Approximate values from a learned model for known or invented materials.

AlSb(001)–VGe2 interface | ML-r²SCAN with HSE06 band edges (remark: this method failed a lab check) | Schottky barrier to the conduction band: 0.99 eV
diamond(001)–Ti5Sn3 interface | ML-r²SCAN with HSE06 band edges (remark: this method failed a lab check) | Schottky barrier to the conduction band: 3.78 eV
AlN(10-10)–TaCr2 interface | ML-r²SCAN with HSE06 band edges (remark: this method failed a lab check) | Schottky barrier to the conduction band: 2.52 eV
Lu5Si3 on c-BN(001) | ML-r²SCAN with HSE06 band edges (remark: this method failed a lab check) | Schottky barrier to the conduction band: 3.21 eV
GaN(10-10)–CuAl2 interface | ML-r²SCAN with HSE06 band edges (remark: this method failed a lab check) | Schottky barrier to the conduction band: 0.79 eV
ZnO(000-1)–Ta2B interface | ML-r²SCAN with HSE06 band edges (remark: this method failed a lab check) | Schottky barrier to the conduction band: 0.08 eV
Si(111)–HfGa2 interface, with interfacial C | ML-r²SCAN with HSE06 band edges (remark: this method failed a lab check) | Schottky barrier to the conduction band: 0.38 eV
N-terminated diamond(001)–HfIr3 interface | ML-r²SCAN with HSE06 band edges (remark: this method failed a lab check) | Schottky barrier to the conduction band: 3.32 eV
β-Ga2O3(010)–Sc3CoC4 interface | ML-r²SCAN with HSE06 band edges (remark: this method failed a lab check) | Schottky barrier to the conduction band: 0.13 eV
3C-SiC(001)–VCoSi interface | ML-r²SCAN with HSE06 band edges (remark: this method failed a lab check) | Schottky barrier to the conduction band: 0.40 eV
NiP on ZnO(0001) | ML-r²SCAN with HSE06 band edges (remark: this method failed a lab check) | Schottky barrier to the conduction band: -0.08 eV
SiGe(001)–TaRh3 interface | ML-r²SCAN with HSE06 band edges (remark: this method failed a lab check) | Schottky barrier to the conduction band: 0.73 eV
β-Ga2O3(-201)–Ca2In interface | ML-r²SCAN with HSE06 band edges (remark: this method failed a lab check) | Schottky barrier to the conduction band: -0.18 eV
diamond(111)–Hf2Si interface | ML-r²SCAN with HSE06 band edges (remark: this method failed a lab check) | Schottky barrier to the conduction band: 4.12 eV
O-terminated diamond(110)–ScAl3 interface | ML-r²SCAN with HSE06 band edges (remark: this method failed a lab check) | Schottky barrier to the conduction band: 3.15 eV
LaRh2 on GaAs(001) | ML-r²SCAN with HSE06 band edges (remark: this method failed a lab check) | Schottky barrier to the conduction band: 0.39 eV
InAs(001)–RuGa interface | ML-r²SCAN with HSE06 band edges (remark: this method failed a lab check) | Schottky barrier to the conduction band: -0.34 eV
Nb3Ge on SiGe(110) | ML-r²SCAN with HSE06 band edges (remark: this method failed a lab check) | Schottky barrier to the conduction band: 0.55 eV
Si(110)–Co2Si interface, with interfacial Ba | ML-r²SCAN with HSE06 band edges (remark: this method failed a lab check) | Schottky barrier to the conduction band: 0.33 eV
GaN(0001)–Ta3Au interface | ML-r²SCAN with HSE06 band edges (remark: this method failed a lab check) | Schottky barrier to the conduction band: 0.41 eV
c-BN(001)–Ti2Pd3 interface | ML-r²SCAN with HSE06 band edges (remark: this method failed a lab check) | Schottky barrier to the conduction band: 3.17 eV
InP(001)–Pd5In3 interface | ML-r²SCAN with HSE06 band edges (remark: this method failed a lab check) | Schottky barrier to the conduction band: 0.41 eV
SiGe(001)–MgPd interface | ML-r²SCAN with HSE06 band edges (remark: this method failed a lab check) | Schottky barrier to the conduction band: 0.65 eV
Si(001)–ZrW2 interface | ML-r²SCAN with HSE06 band edges (remark: this method failed a lab check) | Schottky barrier to the conduction band: 0.29 eV